Output of a DFT surrogate for possibly hypothetical materials.

Li2CaDy2CO4 (P-3m1, trigonal) was studied in ML-r2SCAN shifted to the HSE06 gap, where its onset of direct absorption at 10 per μm equals 3.24 eV.
Within ML-r2SCAN + spin-orbit coupling, TlBi2Cl7 (P-1, triclinic) is found to have a conduction spin splitting coefficient α of 0.0000 eV Å.
Within ML-r2SCAN+rVV10 shifted to the HSE06 gap, Ra2InSbS5 (Cmc21, orthorhombic) is found to have a refractive index at long wavelengths of 2.59.
Within ML-r2SCAN + spin-orbit coupling, C22H24O4As2 (P-1) is found to have a conduction spin splitting coefficient α of 0.0000 eV Å.
Hg2Mo3Ni3 (C2/m, monoclinic) was studied in ML-DFT-r2SCAN, where its daylight through a 10 nm film equals 13.6 %.
Sc3MnZn6Co20Ni2 (P-6m2, hexagonal) was studied in ML-DFT-r2SCAN, where its density equals 7.89 g/cm³.
Within ML-DFT-r2SCAN, FrReF8 (P4/nmm, tetragonal) is found to have a vibrational free energy (600 K) of -115 meV/atom.
a monoclinic Ir4Si5(100)/trigonal Er2O2Se(0001) Schottky contact was studied in ML-r2SCAN+rVV10 with HSE06 band edges (remark: this method failed a lab check; 4f levels left out), where its hole barrier equals 1.80 eV.